Predictions of a model fitted to DFT:

## largely disordered HfRu on SiO2
ML-DFT-r2SCAN results
remark: a learned potential made the glass; this method failed a lab check
effective gate work function φ_m,eff: 3.76 eV

## largely disordered SrZr on HfO2, interfacial oxygen 4.5 nm⁻²
ML-DFT-r2SCAN results
remark: a learned potential made the glass; this method failed a lab check
effective gate work function φ_m,eff: 3.30 eV

## ZrY on amorphous HfSiO4
ML-DFT-r2SCAN results
remark: a learned potential made the glass; this method failed a lab check
effective gate work function φ_m,eff: 3.72 eV

## Co3Cr on amorphous SiO2
ML-DFT-r2SCAN results
remark: a learned potential made the glass; this method failed a lab check
effective gate work function φ_m,eff: 4.22 eV

## GaW on HfO2
ML-DFT-r2SCAN results
remark: a learned potential made the glass; this method failed a lab check
effective gate work function φ_m,eff: 3.94 eV

## crystalline NiOs on HfO2
ML-DFT-r2SCAN results
remark: a learned potential made the glass; this method failed a lab check
effective gate work function φ_m,eff: 4.65 eV

## TiN on HfO2, interfacial oxygen 4.5 nm⁻²
ML-DFT-r2SCAN results
remark: a learned potential made the glass; this method failed a lab check
effective gate work function φ_m,eff: 4.89 eV

## crystalline Pd3SiC4 on ZrO2
ML-DFT-r2SCAN results
remark: a learned potential made the glass; this method failed a lab check
effective gate work function φ_m,eff: 4.10 eV

## ZrOs on ZrO2
ML-DFT-r2SCAN results
remark: a learned potential made the glass; this method failed a lab check
effective gate work function φ_m,eff: 3.76 eV

## crystalline Ir3Ta on Al2O3, interfacial oxygen 4.5 nm⁻²
ML-DFT-r2SCAN results
remark: a learned potential made the glass; this method failed a lab check
effective gate work function φ_m,eff: 5.26 eV

## CaSb on HfO2
ML-DFT-r2SCAN results
remark: a learned potential made the glass; this method failed a lab check
effective gate work function φ_m,eff: 3.46 eV

## Ta3Ti on HfSiO4, interfacial oxygen 7 nm⁻²
ML-DFT-r2SCAN results
remark: a learned potential made the glass; this method failed a lab check
effective gate work function φ_m,eff: 4.23 eV

## crystalline ZrC on Al2O3
ML-DFT-r2SCAN results
remark: a learned potential made the glass; this method failed a lab check
effective gate work function φ_m,eff: 4.32 eV

## W3Tl on HfSiO4, interfacial oxygen 2 nm⁻²
ML-DFT-r2SCAN results
remark: a learned potential made the glass; this method failed a lab check
effective gate work function φ_m,eff: 4.59 eV

## Ta3Ba on amorphous HfO2
ML-DFT-r2SCAN results
remark: a learned potential made the glass; this method failed a lab check
effective gate work function φ_m,eff: 3.28 eV

## crystalline Hf3TaN4 on Al2O3
ML-DFT-r2SCAN results
remark: a learned potential made the glass; this method failed a lab check
effective gate work function φ_m,eff: 4.93 eV